Machine-learning estimates, not calculations

With ML-estimated HSE06, we obtain for the Be_In-Be_i complex in cubic InP (space group F-43m) a binding energy when E_F lies at mid-gap of 1.15 eV.